Surrogate-model predictions

Q: What does ML-estimated hybrid DFT (HSE06) give for the titanium–copper complex (Ti_B–Cuᵢ) in cubic boron arsenide (remark: shallow levels aren't counted)?
A: The transition level below conduction band (+2/+1) is 1.32 eV.

Q: What does ML-hybrid DFT (HSE06) give for the germanium–phosphorus complex (Ge_Ga–P_Ga) in beta-gallium oxide [C2/m, no. 12] (remark: shallow levels aren't counted)?
A: The transition level below conduction band (+3/+1) is 0.89 eV.

Task: estimate the ML-hybrid DFT (HSE06) result for the fluorine–yttrium complex (F_O–Y_Hf) in hafnon (hafnium silicate).
Answer: binding energy (positive if they attract) (F_O(-1) + Y_Hf(-1) → F_O–Y_Hf(-2)) -0.22 eV

Q: What does estimated hybrid DFT (HSE06) give for Fe on Sn's site next to interstitial C in rutile SnO2 [P42/mnm]?
A: The binding energy (positive if they attract) (Fe_Sn(0) + C_i(+2) → Fe_Sn–C_i(+2)) is 0.84 eV.

Q: What does ML-hybrid DFT (HSE06) give for the bromine–hydrogen complex (Br_P–Hᵢ) in gallium phosphide (GaP) (remark: shallow levels aren't counted)?
A: The transition level above valence band (0/-1) is 2.1 eV.

Task: estimate the ML-hybrid DFT (HSE06) result for Mn on Zr's site next to a vacancy of Hf in HfZrO4 [Pc] (an ordered alloy) (remark: shallow levels aren't counted).
Answer: transition level above valence band (-6/-7) 5.11 eV

Task: estimate the surrogate hybrid DFT (HSE06) result for Ta on Ga's site next to a vacancy of Ga in zinc-blende GaAs [F-43m] (remark: shallow levels aren't counted).
Answer: transition level below conduction band (+1/0) 1.34 eV

Q: What does ML-predicted hybrid DFT (HSE06) give for the zinc–vacancy complex (Zn_Si–V_O) in low quartz (silica) (remark: shallow levels aren't counted)?
A: The transition level above valence band (+1/0) is 1.65 eV.